Predictions of a model fitted to DFT for real and hypothetical materials (not calculations).

ML-r²SCAN+rVV10 run on TiTeSe (2L) (remark: this method failed a lab check) finished: work of separation = 0.331 J m-2